These calculated values have been blurred a little, so none is exact.

The approximate r²SCAN migration barrier for 3D percolation for interstitial ruthenium diffusion in Y3Al5O12 (yttrium aluminum garnet) (Ia-3d, garnet, q=+4, unpaired electrons: 2) (remark: In r2SCAN a form with the displaced host atom further from the guest, or the host further rearranged, lies up to 0.2 eV below the lowest compact form) is 1.55 eV.
The approximate r²SCAN result for the migration energy barrier along the [0 0 1] direction of interstitial iron diffusion in Si3N4 (silicon nitride) (P6_3/m, β-phase, q=+1, unpaired electrons: 3) is 0.29 eV.
For the 2D migration barrier in the (0 0 1) plane for interstitial hydrogen diffusion in BeO (beryllia) (P6_3mc, wurtzite, q=+1), the approximate r²SCAN value is 0.8 eV.
The approximate HSE06 value of the migration barrier for 3D percolation for interstitial lithium diffusion in C (carbon) (Fd-3m, diamond-cubic, q=+1) is about 2.16 eV.
Applied to interstitial indium diffusion in GaP (gallium(III) phosphide) (F-43m, zinc-blende, q=+1), approximate HSE06 gives the migration barrier for 3D percolation as about 1.81 eV.
Next is Sb migration by the interstitial mechanism in ZnS (F-43m, zinc-blende, charge -1) (remark: In r2SCAN a form with the displaced host atom further from the guest, or the host further rearranged, lies up to 0.2 eV below the lowest compact form), where approximate HSE06 puts the migration barrier for 3D percolation at about 0.72 eV.
At the approximate r²SCAN level, the migration barrier for 3D percolation for Pd migration by the interstitial mechanism in Sc2O3 (Ia-3, bixbyite, charge 0) is about 0.78 eV.
When interstitial chlorine diffusion in ZnS (zinc sulphide) (F-43m, zinc-blende, q=-1) is treated with approximate r²SCAN, the migration barrier for 3D percolation is about 0.05 eV.
The migration barrier for 3D percolation for V_P-mediated As_P diffusion in InP (indium(III) phosphide) (F-43m, zinc-blende, q=-1), according to approximate r²SCAN, is about 1.9 eV.
When Ca migration by the vacancy mechanism in ZnS (F-43m, zinc-blende, on Zn's site, paired with a vacancy of Zn, charge -2) (remark: The r2SCAN search in 216 sites also met a path whose top is at only about 1.3 eV) is treated with approximate HSE06, the migration barrier for 3D percolation is 1.74 eV.
Note on interstitial chlorine diffusion in BeO (beryllia) (P6_3mc, wurtzite, q=-1): migration barrier for 3D percolation with approximate r²SCAN is about 1.77 eV.
Within approximate r²SCAN, the migration barrier for 3D percolation for Fe migration by the interstitial mechanism in Sc2O3 (Ia-3, bixbyite, charge +3, unpaired electrons: 5) comes to 1.58 eV.
